Crystal, Symmetry, Theory, Surface formation energy [J/m^2]
Al2 Fe5 Si1(202̄5) surface, "R3̄m, no. 166", ML-DFT (r2SCAN), 2.05